ML-r2SCAN on a learned potential's paths gives H vacancy (v_{H}) diffusion in C14H28Cu2O20 in P-1 (ion charge: 2, path: the easiest) a migration energy of 0.68 eV.
ML-r2SCAN on a learned potential's paths predicts that Ni vacancy (v_{Ni}) diffusion in bcc Ni (path: the easiest) has a migration energy of 1.09 eV.
ML-r2SCAN+rVV10 on a learned potential's paths gives Gd interstitial migration in ScGdCs2S4 in P-3m1 (ion charge: 1, path: the easiest) a migration energy of 1.33 eV.
ML-r2SCAN+rVV10 on a learned potential's paths gives S vacancy (v_{S}) diffusion in W4AlTaS10 in P4/mbm (path: the easiest) a migration energy of 1.98 eV.
ML-r2SCAN on a learned potential's paths gives Th interstitial migration in HfThSi2O8 in I-4m2 (ion charge: 3, path: the easiest) a migration energy of 1.93 eV.
ML-HSE06 on a learned potential's paths predicts that Ba vacancy (v_{Ba}) diffusion in BeBa2Ge2O7 in P-421m (ion charge: 2, path: the easiest) has a migration energy of 1.15 eV.
ML-HSE06 on a learned potential's paths predicts that Sr migration by the vacancy mechanism in Sr4Er2HfSiO11 in Pna21 (charge: 2, path: the easiest) has a migration energy of 1.61 eV.
ML-r2SCAN on a learned potential's paths predicts that Pr vacancy (v_{Pr}) diffusion in AgPr2NaO4 in Pbcn (ion charge: 2, path: the easiest) has a migration energy of 2.02 eV.
ML-r2SCAN on a learned potential's paths gives Pd migration by the vacancy mechanism in Ca2Y2Pd15 in R-3m (path: the easiest) a migration energy of 1.10 eV.
ML-r2SCAN on a learned potential's paths gives Sr interstitial migration in SrSb2O6 in Pnma (ion charge: 2, path: the easiest) a migration energy of 2.58 eV.
ML-r2SCAN on a learned potential's paths predicts that Ba vacancy (v_{Ba}) diffusion in Ti8SrBa7O24 in I4mm (ion charge: 2, path: the easiest) has a migration energy of 4.47 eV.
ML-r2SCAN on a learned potential's paths predicts that Rh vacancy (v_{Rh}) diffusion in Cd3Rh2Mg3 in P-62m (path: the easiest) has a migration energy of 1.55 eV.
ML-HSE06 on a learned potential's paths predicts that O vacancy (v_{O}) diffusion in UK2O4 in I4/mmm (ion charge: -2, path: the easiest) has a migration energy of 0.58 eV.
ML-r2SCAN on a learned potential's paths gives Au migration by the vacancy mechanism in SrAu6Ga in R-3m (path: the easiest) a migration energy of 0.31 eV.
ML-r2SCAN+U on a learned potential's paths gives Sr vacancy (v_{Sr}) diffusion in NiSrO2 in Cmcm (ion charge: 2, path: the easiest) a migration energy of 1.49 eV.
ML-r2SCAN on a learned potential's paths predicts that K vacancy (v_{K}) diffusion in K2SeO3 in P21/c (ion charge: 1, path: the easiest) has a migration energy of 0.43 eV.
ML-r2SCAN+rVV10 on a learned potential's paths predicts that In interstitial migration in InSb in F-43m (ion charge: 3, path: the easiest) has a migration energy of 0.65 eV.
ML-r2SCAN on a learned potential's paths predicts that Be migration by the interstitial mechanism in SrBeSi5 in P21/c (path: the easiest) has a migration energy of 0.45 eV.
ML-r2SCAN on a learned potential's paths predicts that Pb migration by the vacancy mechanism in PbPtO3 in Amm2 (charge: 2, path: the easiest) has a migration energy of 2.39 eV.
ML-r2SCAN on a learned potential's paths predicts that Y vacancy (v_{Y}) diffusion in YP5 in P21/m (ion charge: 3, path: the easiest) has a migration energy of 1.77 eV.
ML-r2SCAN on a learned potential's paths predicts that Be interstitial migration in BePdV in Pnma (path: the easiest) has a migration energy of 0.62 eV.
ML-r2SCAN+rVV10 on a learned potential's paths gives La interstitial migration in Bi3AuLa5 in P63/mcm (path: the easiest) a migration energy of 0.54 eV.
ML-HSE06 on a learned potential's paths gives Rb interstitial migration in RbC6O3NH2Cl2 in P-1 (ion charge: 1, path: the easiest) a migration energy of 0.44 eV.
ML-r2SCAN+rVV10 on a learned potential's paths gives S vacancy (v_{S}) diffusion in Nb3Ta9Te2S6 in Pm (path: the easiest) a migration energy of 2.52 eV.